Fm-3m Li3Sb(110) on Fm-3m BaSe(100) was studied in ML-r²SCAN+rVV10 with HSE06 band edges, where its valence band lineup (film measured from the substrate) equals 2.11 eV. Within ML-r2SCAN meta-GGA, a (0 1 0)-oriented surface of BMoN3 in Pna2_1 is found to have a specific surface energy of 1.16 J m⁻².